ML estimates for known or invented materials (not first-principles results)

Formula & Space group & Case & Theory & Remark & Ionization potential [eV] \\
\hline
Cs$_2$CaVFe$_2$F$_{12}$(011) surface & No. 1 & from the bulk band edges & ML-HSE06 & - & 5.2 \\
CuGa$_5$S$_8$(001) surface & No. 81 & from the bulk band edges & ML-r2SCAN & - & 5.5 \\
Ba$_2$SrSi$_6$O$_{12}$N$_2$(0001) surface & No. 147 & from the bulk band edges & ML-r2SCAN & - & 4.6 \\
Li$_9$MgZn$_7$S$_7$O$_{28}$F$_{11}$(110) surface & No. 15 & from the bulk band edges & ML-HSE06 & - & 8.8 \\
RbDyHgTe$_3$(113) surface & No. 63 & from the bulk band edges & ML-r2SCAN & 4f levels left out & 4.7 \\
Rb$_2$BaCr$_2$O$_8$(01$\bar{1}$8) surface & No. 166 & from the bulk band edges & ML-r2SCAN+U & - & 7.0 \\
FeTaMoO6 & P42nm & (101) surface, from the bulk band edges & ML-HSE06 & - & 6.1 \\
Na2Ti(BO3)2 & C2/m & (001) surface, from the bulk band edges & ML-r2SCAN+U & - & 4.4 \\
Na$_6$MgS$_4$(10$\bar{1}$0) surface & No. 186 & from the bulk band edges & ML-HSE06 & - & 4.4 \\
thallium hexafluoroaluminate(01$\bar{1}$2) surface & No. 148 & from the bulk band edges & ML-r2SCAN & - & 6.1 \\
BaHo$_2$NiSe$_5$(10$\bar{1}$) surface & No. 14 & from the bulk band edges & ML-HSE06 & 4f levels left out & 5.0 \\
HfCO$_4$(100) surface & No. 141 & from the bulk band edges & ML-HSE06 & - & 8.9 \\
PbPt$_3$O$_7$(10$\bar{1}$1) surface & No. 148 & from the bulk band edges & ML-HSE06 & - & 6.4 \\
Al$_4$SnO$_8$(001) surface & No. 12 & from the bulk band edges & ML-r2SCAN & - & 8.2 \\
CaMgBiI(11$\bar{2}$0) surface & No. 156 & from the bulk band edges & ML-r2SCAN+rVV10 & - & 4.5 \\
NaBaPdH$_3$(10$\bar{1}$2) surface & No. 194 & from the bulk band edges & ML-HSE06 & - & 4.0 \\
ordered CsBa$_{0.5}$Sr$_{0.5}$F$_3$(31$\bar{1}$) surface & No. 14 & from the bulk band edges & ML-HSE06 & - & 8.2 \\
ordered GeSb$_{0.5}$As$_{1.5}$(121) surface & No. 55 & from the bulk band edges & ML-HSE06 & - & 5.1 \\
SrPbW$_6$O$_{14}$(001) surface & No. 11 & from the bulk band edges & ML-HSE06 & - & 4.0 \\
nickel dichloride(100) surface & No. 12 & from the bulk band edges & ML-r2SCAN+rVV10 & - & 7.4 \\
KMnHP$_3$O$_{10}$(100) surface & No. 15 & from the bulk band edges & ML-r2SCAN+U & - & 7.3 \\
CuV$_3$O$_8$(10$\bar{2}$) surface & No. 2 & from the bulk band edges & ML-HSE06 & - & 8.2 \\
zinc silicon phosphide(100) surface & No. 198 & from the bulk band edges & ML-HSE06 & - & 5.9 \\
FeF$_5$(120) surface & No. 57 & from the bulk band edges & ML-r2SCAN+U+rVV10 & - & 10.6 \\
Zn5NiO6 & C2/m & (10-1) surface, from the bulk band edges & ML-r2SCAN+U & - & 5.2 \\
Cu$_2$HfO$_4$(110) surface & No. 91 & from the bulk band edges & ML-r2SCAN & - & 5.5 \\
MgZrN2 & R-3m & (10-14) surface, from the bulk band edges & ML-HSE06 & - & 4.7 \\
Ca2NiMoO6 & Fm-3m & (331) surface, from the bulk band edges & ML-r2SCAN+U & - & 6.1 \\
barium magnesium fluoride(201) surface & No. 62 & from the bulk band edges & ML-r2SCAN & - & 8.6 \\
EuBr2 & Pnma & (100) surface, from the bulk band edges & ML-r2SCAN+rVV10 & - & 4.5 \\
AlGaO$_3$(100) surface & No. 2 & from the bulk band edges & ML-HSE06 & - & 8.3 \\
potassium tetrathiophosphate(001) surface & No. 62 & from the bulk band edges & ML-r2SCAN+rVV10 & - & 4.4 \\